Compound  Space group  System  Method  Remark  Result
ordered Ge$_2$TeSe$_{0.75}$S$_{5.25}$  Cmmm, orthorhombic  -  ML-r2SCAN and r2SCAN+rVV10  -  electronic permittivity 6.62
(010) Na$_2$ZnH$_2$O surface  Cmc2$_1$, orthorhombic  -  ML-r2SCAN+rVV10  -  ionization potential 4.30 eV
In solute in Ag at 450 K  -  -  ML-r²SCAN  -  free energy of segregation to grain boundaries -0.14 eV
Nb$_2$SiO$_7$  Imm2, orthorhombic  -  ML-r²SCAN  -  hole mass 3.13 m_e
Cs$_2$UO$_2$(P$_2$O$_7$)  Pmmn, orthorhombic  Pt$_{U}$  ML-r2SCAN with HSE06 band edges  further charges may be stable  transition level above valence band (+1/0) 1.04 eV
LiSb  P6$_3$/mmc, hexagonal  -  ML-PBEsol with spin–orbit coupling  -  resistivity at 300 K 35.3 μΩ cm
(112) FeNi$_{14}$As surface  P4/mmm, tetragonal  -  ML-r²SCAN  -  work function 4.89 eV
1L SnSe$_2$/Au(110)  -  -  ML-r2SCAN+rVV10 with HSE06 band edges  this method failed a lab check  electron barrier 0.03 eV